# Neural-network predictions for possibly hypothetical materials (not simulated directly)

## In$_{0.5625}$Al$_{0.0625}$Ga$_{0.375}$As–AlP heterointerface, strained to GaAs (001)
ML-HSE06+SOC results
remark: this method failed a lab check
conduction band offset E$_{c}$(AlP) − E$_{c}$(In$_{0.5625}$Al$_{0.0625}$Ga$_{0.375}$As): 0.06 eV